Rough figures, taken from calculations and perturbed at random

Calculations on Ga on Zr's site in monoclinic ZrO2 (P21/c) with approximate HSE06 (remark: the host may rearrange around Ga_Zr(+1)) yield a transition level ε(+/0) measured from the VBM of 1.31 eV.

Calculations on Hf on Al's site next to Y on Al's site in wurtzite AlN (P63mc) with approximate HSE06 yield an acceptor ionization energy (0/−) of 5.33 eV.

With approximate HSE06, we obtain for a Hf–Ga defect pair (Hf_{Al}–Ga_{Al}) in θ-Al2O3 a transition level ε(+/−) measured from the VBM of 5.76 eV.

Calculations on B on Si's site next to Sc on Si's site in 4H-SiC (P63mc) with approximate HSE06 (remark: at or just beyond a band edge in HSE06) yield a transition level ε(+/0) measured from the VBM of 0.1 eV.